# Learned estimates of DFT results for possibly hypothetical materials

[ML-r2SCAN+rVV10 and r2SCAN] K3SiTe3 [C2/m, No. 12]: strongest infrared line = 359 cm-1